Machine-learning estimates, not calculations

P21/m ZrTe3(001) on Pnma Sr3GeO(100) was studied in surrogate r2SCAN+rVV10 (remark: this method failed a lab check: work of separation), where its ideal work of separation equals 1.14 J m-2. Pm-3m MgPd(100) on P6/mmm YSi2(10-10) was studied in surrogate r2SCAN+rVV10, where its ideal work of separation equals 3.35 J m-2. Within surrogate r2SCAN+rVV10, R-3m Pt2Te3(0001)/P63/mmc C(0001) is found to have an ideal work of separation of 0.3 J m-2. Within surrogate r2SCAN+rVV10, Immm Nb3B4(001)/Fm-3m Li3Sb(110) (remark: this method failed a lab check: work of separation) is found to have an ideal work of separation of 1.82 J m-2. P63/mmc Mo2GaC(0001)/Pnma GeSe(001) was studied in surrogate r2SCAN+rVV10 (remark: this method failed a lab check: work of separation), where its ideal work of separation equals 2.86 J m-2. Within surrogate r2SCAN+rVV10, the TiAl(101)–B-terminated MoB2(0001) interface (remark: this method has passed no lab check, and failed one on pairs that react) is found to have an ideal work of separation of 4.57 J m-2. Within surrogate r2SCAN+rVV10, R-3m Bi(01-12) on Cmc21 Cs2S3(110) (remark: this method failed a lab check: work of separation) is found to have an ideal work of separation of 0.24 J m-2. Within surrogate r2SCAN+rVV10, I4/mcm Ta2B(101)/R-3m Ba2PCl(10-14) (remark: this method failed a lab check: work of separation) is found to have an ideal work of separation of 1.46 J m-2.